Surrogate-model predictions

a MgAg(100)/Hf2Si(001) junction was studied in ML-predicted r²SCAN+rVV10, where its work of separation equals 3 J/m². a Ni3S2(01-12)/PdTe2(0001) junction was studied in ML-predicted r²SCAN+rVV10, where its work of separation equals 1.5 J/m².